Estimates, from a fitted model

For each compound: ML-estimated thermal conductivity [W/(cm K)]; ML-estimated volume per atom [Å³]
CdSnBr6 0.0076, 31
TaInS2O8 0.0208, 13.9
AgBiSe0.7Te0.3O 0.00495, 19.7
R3 Li2HfSeO6 0.0332, 10.5
TaSe0.0405S0.7695O0.13 0.0304, 17.1
Sr5Al1.2Ga0.8Sn6 0.0302, 31
NiTe3 0.174, 24
LiSc4FeC4 0.072, 12.6
AsPd 0.192, 16.8
Ia-3d Ca0.7395Sr2.2185Mn0.003Fe0.099Al1.94Si3O12 0.0485, 11.1
In2MoP4 0.051, 21
HoFe9Nb3 0.097, 13.8
NaTlBr2 0.00474, 31
MgSnP2 0.078, 25
CdSnN2 0.294, 15.1
ScZrCdOF7 0.0131, 13.0